# Estimates from a network trained on simulations for real and hypothetical materials (not first-principles results)

CuIn2S2F4 [I4mm] by ML-r²SCAN+rVV10 => ΔHf -1.76 eV per atom